Surrogate-model predictions for possibly hypothetical materials:

Calculations on Ni2SnO4 (Fd-3m) with ML-r2SCAN, quasi-harmonic to first order yield a r²SCAN orientation-averaged coefficient of linear thermal expansion at 300 K of 5.6 ppm/°C.

Calculations on Cu₂GdO₄ (No. 15) with ML-r²SCAN yield an average linear thermal expansion coefficient at 300 K of 7.0 ppm/°C.

With ML-r²SCAN, we obtain for C₃Cr₂Fe₄Si₂Zr₄ (No. 225) an average linear thermal expansion coefficient at 300 K of 7.5 ppm/°C.

Calculations on CoSc₂Si (No. 194) with ML-r2SCAN, quasi-harmonic to first order yield a r²SCAN orientation-averaged coefficient of linear thermal expansion at 300 K of 10.4 ppm/°C.

With ML-r2SCAN, quasi-harmonic to first order, we obtain for O₇Si₂Sr₃ (No. 14) a r²SCAN orientation-averaged coefficient of linear thermal expansion at 300 K of 10.2 ppm/°C.

With ML-r2SCAN, quasi-harmonic to first order, we obtain for C₄Mo₃Ta₂ (No. 143) a r²SCAN orientation-averaged coefficient of linear thermal expansion at 300 K of 5.3 ppm/°C.

With ML-r2SCAN, quasi-harmonic to first order, we obtain for AcSi₄Y₂ (No. 71) a r²SCAN orientation-averaged coefficient of linear thermal expansion at 300 K of 11.2 ppm/°C.

With ML-r²SCAN, we obtain for strontium carbide (No. 139) an average linear thermal expansion coefficient at 300 K of 15.5 ppm/°C.

With ML-r2SCAN+rVV10, we obtain for Ag₂LaSb₂ (No. 63) an average linear thermal expansion coefficient at 300 K of 16.0 ppm/°C.

Calculations on anti-Ruddlesden-Popper Ca₄OP₂ with ML-r²SCAN yield an average linear thermal expansion coefficient at 300 K of 15.3 ppm/°C.

Calculations on B₄Zr₃ (No. 71) with ML-r2SCAN, quasi-harmonic to first order yield a r²SCAN orientation-averaged coefficient of linear thermal expansion at 300 K of 5.6 ppm/°C.

With ML-r2SCAN, quasi-harmonic to first order, we obtain for SrNdB3O7 (Cmm2) a r²SCAN orientation-averaged coefficient of linear thermal expansion at 300 K of 7.2 ppm/°C.